Crystal  Symmetry  Case  Theory  Remark  Result
indium β-alumina (InAl<sub>11</sub>O<sub>17</sub>)  -  (0001) slab, from the bulk band edges  ML-r2SCAN  -  VBM depth below vacuum 5.84 eV
Tl<sub>6</sub>Ge<sub>3</sub>S<sub>8</sub>  Pcca, orthorhombic  -  ML-r2SCAN+rVV10  -  m<sub>h</sub> 1.20 m_e
Sc<sub>3</sub>P  Cmc2<sub>1</sub>, orthorhombic  (131) slab  ML-r2SCAN  -  surface energy per unit area 1.37 J/m²
MoSi<sub>2</sub>N<sub>4</sub> monolayer on a Ta(100) electrode  -  -  ML-r2SCAN+rVV10  -  work per unit area to rigidly separate the interface 0.86 J/m²
Cd<sub>2</sub>H<sub>31</sub>C<sub>28</sub>N<sub>5</sub>Cl<sub>4</sub>O<sub>7</sub>  P-1, triclinic  -  ML-r2SCAN  -  average linear thermal expansivity at T = 300 K 20.7 ppm/°C
Bi<sub>2</sub>Se<sub>2</sub>S  R3m, rhombohedral  point defect Br<sub>Se</sub>  ML-r2SCAN+rVV10 with HSE06 band edges  further charges may be stable  ε(+/0) − E<sub>v</sub> 1.09 eV
a-Ga–Si–As (9 at.% Ga, 59 at.% Si and 32 at.% As)  -  -  ML-r2SCAN+D3  a learned potential made the glass  ΔE<sub>f</sub> -0.36 eV per atom
ZnScInTe<sub>3</sub>  P2<sub>1</sub>/m, monoclinic  (20-1) slab, from the bulk band edges  ML-r2SCAN  -  VBM depth below vacuum 4.41 eV
junction between β-Al<sub>0.5</sub>In<sub>0.25</sub>Ga<sub>1.25</sub>O<sub>3</sub> and β-Al<sub>0.5</sub>In<sub>0.5</sub>GaO<sub>3</sub> on β-Al<sub>0.5</sub>Ga<sub>1.5</sub>O<sub>3</sub>(001)  -  -  an ML model of a dielectric-dependent hybrid + spin-orbit coupling  this method failed a lab check  barrier height for holes going from the first layer to the second layer -0.19 eV
SiSe<sub>2</sub>  P2<sub>1</sub>/c, monoclinic  point defect V<sub>Se</sub>  ML-r2SCAN+rVV10 with HSE06 band edges  further charges may be stable  acceptor ionization energy (0/-) 2.71 eV
LiMgAlP<sub>2</sub>  P2<sub>1</sub>/c, monoclinic  temperature: 300  ML-r2SCAN+rVV10  -  isotopically pure average lattice thermal conductivity at 300 K (r2SCAN, BTE) 5.8 W/m-K
α-In<sub>2</sub>Se<sub>3</sub> monolayer (tetrahedral In down) on a Pt<sub>3</sub>Sn(111) electrode  -  -  ML-r2SCAN+rVV10  -  work per unit area to rigidly separate the interface 0.49 J/m²
CaGe<sub>2</sub>O<sub>5</sub>(10-1) (P-1) covered by NdPt<sub>2</sub>(100) (Fd-3m)  -  -  ML-r2SCAN+rVV10  this method failed a lab check  separation work 2.77 J/m²
a-Ge–Si–Sb–Te (17 at.% Ge, 24 at.% Si, 5 at.% Sb and 54 at.% Te)  -  -  an ML model of a learned potential  -  ρ<sub>mass</sub> 4.67 g/cm^3
Cd<sub>3</sub>SnTe<sub>4</sub>  P4/mmm, tetragonal  -  ML-r2SCAN  -  G 22.3 GPa
MoReIr2  Pmm2  -  ML-r2SCAN  without LO-TO splitting  highest optical phonon frequency at Γ 223 cm^-1